Estimates, from a fitted model

# ML-estimated volume per atom V₀ [Å³]; ML-estimated energy of formation [eV per atom]
As3NaO20U4 (P2_1/c, no. 14) = 15.28 -2.55
Ba2K2O2S4U = 25.7 -2.33
I4Pa = 40.0 -1.15
USe6H6O6 (Pnnm) = 15.59 -0.91
Ba3Lu2O9U = 16.08 -3.58
USmGe (I4/mmm) = 25.0 -0.60
S29U6Y6Zr = 21.6 -1.79
H2LiNpO7Se = 12.34 -1.80
ThGa3 = 20.8 -0.54
Ag2Cs2H4N2STh4 = 20.5 -0.97
F2Na2O8SnU2 = 14.64 -2.91
Ba2S6UY = 26.6 -2.19
Ge3HTh = 18.10 -0.43
LiU4V0.24P2.76O20 (P2_1/c, no. 14) = 14.86 -2.94
AsPU = 20.0 -0.96
BPd3U (Pm-3m) = 14.72 -0.48
Fe4Mn15Np3Si12Tb = 14.02 -0.44
AgRbS3Th = 27.0 -1.60
PdUGe2O8 = 14.11 -2.12
I3Pa3Rb2Te4 = 36.3 -1.28
Mo3Na2O12Th = 13.72 -2.45
Cu4K3Se6U = 24.0 -0.95
FN5NaO11U = 13.73 -0.98
B2Rh3Th = 13.51 -0.75